1. Li6Mn2Cr9Ge4Sb3O36 in P63mc, hexagonal: ML-r2SCAN+U (remark: without LO-TO splitting) ω_max(Γ) 820 cm-1
2. As5AlSb in P4/mmm, tetragonal, (001) surface plane: ML-BEEF-vdW, on RPBE's structures E_ads(N) from BEEF-vdW 1.08 eV
3. LaScO3/Sr0.5Pb0.5Zr0.25Sn0.75O3 on GdScO3(001): an ML model of a dielectric-dependent hybrid+SOC (remark: this method failed a lab check) valence band offset (LaScO3 relative to Sr0.5Pb0.5Zr0.25Sn0.75O3) -0.48 eV
4. titanium trialuminide (101)/neodymium oxybromide (001): ML-r2SCAN+rVV10 (remark: this method failed a lab check) ideal work of separation 0.33 J/m²
5. FeCoRhPd in Pmmm, orthorhombic: ML-r²SCAN estimated band gap Eg 0.00 eV
6. NaSbN2 in Pna21, orthorhombic, (210) surface plane: ML-r²SCAN ionization potential (IP) 4.53 eV
7. Ag2BiGaO4 in Pmn21, orthorhombic: ML-r²SCAN electron band mass 0.89 m_e
8. amorphous Si0.54Sr0.39Ba0.07O1.54: ML-r2SCAN+rVV10 (remark: a learned potential made the glass) ΔEf -3.19 eV/atom
9. V4GaSnC2 in Pmmn, orthorhombic, (001) surface plane: ML-RPBE Ead of H using RPBE -0.19 eV
10. amorphous Al0.73B0.1Mg0.1Ti0.07O1.485: ML-r2SCAN+rVV10 (remark: a learned potential made the glass) ΔEf -3.13 eV/atom
11. amorphous As56S44: ML-r2SCAN+rVV10 (remark: a learned potential made the glass) volumetric mass density 3.52 g/cm³
12. platinum tetrafluoride (010)/tin(IV) fluoride (001), coincidence cell 2: ML-r2SCAN+rVV10 (remark: this method failed a lab check) ideal work of separation 0.30 J/m²
13. ZnH2GeF6 in Pbca, orthorhombic: ML-r²SCAN hole effective mass mp* 4.2 m_e
14. Ba2HfO2S2 in I4/mmm, tetragonal, (101) surface plane: ML-r²SCAN ionization potential (IP) 4.55 eV
15. a-HfO2 with a Bi3Ta overlayer: ML-r²SCAN (remark: a learned potential made the glass; this method failed a lab check) effective work function 4.35 eV
16. amorphous Sb37Te63: ML-r2SCAN with HSE06's shift (remark: a learned potential made the glass; this method failed a lab check) estimated optical gap E_opt from Tauc extrapolation 0.64 eV
17. TiC in Fm-3m, cubic, (100) surface plane: an ML model of the study of adsorption in HSE06 (starting from r2SCAN's structures) E_ads of OH (HSE06) 0.23 eV
18. P4/mcc NbTe4(110) on P63/mmc PtSb(10-10): ML-r2SCAN+rVV10 (remark: this method failed a lab check) ideal work of separation 0.65 J/m²
19. TmMg7FePd2Pt2 in C2/m, monoclinic, (100) surface plane: an ML model of the study of adsorption in HSE06+D4 (starting from r2SCAN's structures) energy of adsorption of sulfur from D4-corrected HSE06 -2.62 eV
20. Ba2ZnN2(001)/gold(I) bromide (001) heterojunction: ML-r2SCAN+rVV10 with HSE06 band edges valence band offset (Ba2ZnN2 relative to AuBr) 1.31 eV
21. SnHfRh in P4/nmm, tetragonal: an ML model of the bands' velocities (r2SCAN, with PBEsol's spin-orbit correction) ħω_p (r²SCAN) 3.48 eV
22. In0.5625Al0.1875Ga0.25Sb/indium nitride heterojunction on a (001) InSb substrate: ML-HSE06+SOC (remark: this method failed a lab check) conduction band offset (InN relative to In0.5625Al0.1875Ga0.25Sb) -0.86 eV
23. CdAl2Se4 in I-4, tetragonal: ML-r²SCAN average linear thermal expansion coefficient at 300 K 7.7 10⁻⁶/K
24. amorphous Al49Sr33Cu18 oxynitride with 12% N: ML-r2SCAN+rVV10 (remark: a learned potential made the glass) ΔEf -2.74 eV/atom
25. monolayer PbI2 on Pt(110): ML-r2SCAN+rVV10 with HSE06 band edges (remark: this method failed a lab check) barrier height ΦBn 0.70 eV
26. platinum dialuminide/AlGaN2(10-10) interface: ML-r²SCAN interfacial energy 1.17 J/m²
27. amorphous Si0.77La0.23O1.885: ML-HSE06 (remark: a learned potential made the glass) estimated bandgap energy with band tails included 5.83 eV
28. amorphous Si92Mo8 oxide: ML-r2SCAN with HSE06's shift (remark: a learned potential made the glass; this method failed a lab check) estimated optical gap E_opt from Tauc extrapolation 5.16 eV
29. ScCoC in P42/mmc: ML-r2SCAN, quasi-harmonic to first order r2SCAN-calculated average linear thermal expansivity at T = 300 K 5.5 10⁻⁶/K
30. amorphous SiO2/HfO2 with an oxide layer of 75% Na and 25% Eu: ML-r²SCAN (remark: a learned potential made the glass; this method failed a lab check; the HfO2 is largely crystalline) Vth shift -1.346 V
31. Os(0001) on PdSi(011) (MnP structure): ML-r2SCAN+rVV10 (remark: this method failed a lab check) ideal work of separation 3.69 J/m²
32. tantalum(110) on top of platinum silicide (011): ML-r2SCAN+rVV10 (remark: this method failed a lab check) ideal work of separation 3.86 J/m²